Estimated by a model fitted to DFT

| Compound | Method | Remark | Result |
|---|---|---|---|
| P6₃/mmc Ru(101̄1) grown on P3̄m1 AgScSe₂(101̄2) | surrogate r2SCAN+rVV10 | this method failed a lab check: work of separation | ideal work of separation (W_sep) 2.14 J m⁻² |
| AgMg(110) on rutile-structured TiO₂(100) | surrogate r2SCAN+rVV10 | this method failed a lab check: a work of adhesion's change between two substrates | separation work 1.24 J m⁻² |
| P4/mmm Ca₃BN₃(110) grown on R3̄m Ba₃P₂O₈(0001) | surrogate r2SCAN+rVV10 | - | ideal work of separation (W_sep) 0.63 J m⁻² |
| Fm3̄m Pb(111) grown on Pm3̄m Ni₃Si(110) | surrogate r2SCAN+rVV10 | - | ideal work of separation (W_sep) 2.77 J m⁻² |
| P6₃/mmc NbSe₂(0001) grown on I4₁md TaAs(101) | surrogate r2SCAN+rVV10 | - | ideal work of separation (W_sep) 0.85 J m⁻² |
| R3̄m PtCoO₂(0001) grown on Pnma PbBr₂(100) | surrogate r2SCAN+rVV10 | this method failed a lab check: work of separation | ideal work of separation (W_sep) 1.68 J m⁻² |
| R3̄m Ti₅Al₂C₃(0001) grown on P6̄2m SrP(101̄0) | surrogate r2SCAN+rVV10 | this method failed a lab check: work of separation | ideal work of separation (W_sep) 2.47 J m⁻² |
| Pnnm CaBr2(110) on F-43m TmNiSb(110) | surrogate r2SCAN+rVV10 | - | ideal work of separation (W_sep) 0.74 J m⁻² |
| Im3̄m Ta(111) grown on Cmcm ZrTe₅(010) | surrogate r2SCAN+rVV10 | - | ideal work of separation (W_sep) 2.17 J m⁻² |
| I4/mmm WSi₂(110) grown on Pm3̄m HoHg(111) | surrogate r2SCAN+rVV10 | - | ideal work of separation (W_sep) 2.81 J m⁻² |
| Cmcm ZrGe₂(010) grown on P6/mmm NbAu₂(101̄1) | surrogate r2SCAN+rVV10 | - | ideal work of separation (W_sep) 3.02 J m⁻² |
| R3̄m RbSmO₂(101̄4) grown on Pm3̄m CsCl(100) | surrogate r2SCAN+rVV10 | - | ideal work of separation (W_sep) 0.36 J m⁻² |